Machine-learning estimates, not calculations

Within ML-DFT-HSE06, a defect pair of yttrium substituting for tin and a vanadium interstitial defect in rutile stannic oxide (space group P4₂/mnm) is found to have a binding energy (positive if they attract) (between neutral defects) of 3.03 eV.
A complex of Sn at an In site and a K interstitial in crystalline InGaZnO4, with Ga and Zn ordered in rows was studied in ML-estimated HSE06, where its binding energy (positive if they attract) (Fermi level at the conduction band's bottom) equals -0.39 eV.
Within estimated HSE06, a defect pair of C-site Mg and Si-site vanadium in 4H-silicon carbide is found to have an association energy (energy released on pairing) for Mg(C)′′ + vanadium(Si)× → (Mg(C)–vanadium(Si))′′ of 0.96 eV.
Within ML-predicted HSE06, the As_O-F_i pair in monoclinic ZrO2 (space group P21/c) is found to have a fixed-charge binding energy (q = +4) of 2.44 eV.